Surrogate-model predictions

Within estimated HSE06, a Mn interstitial beside a F atom occupying an O site in bixbyite Sc2O3 (remark: shallow levels aren't counted) is found to have a depth of the 0/-1 level below the CBM of 0.39 eV.
Substitutional C on the P site next to F at a site normally held by P in zinc-blende InP was studied in surrogate HSE06 (remark: shallow levels aren't counted), where its 0/-1 transition level relative to the CBM (downward) equals 0.13 eV.
Sn replacing a Hf atom paired with a Mn_i interstitial in m-HfO2 was studied in ML-estimated HSE06 (remark: shallow levels aren't counted), where its charge transition level (+3/+2) below the conduction band minimum equals 3.67 eV.
Within ML-estimated HSE06, the nearest-neighbour configuration of the S_As substitutional defect and one Mo atom in place of a host Ga atom in zinc-blende GaAs (remark: shallow levels aren't counted) is found to have an energy of the +1/0 transition below the conduction band bottom of 0.63 eV.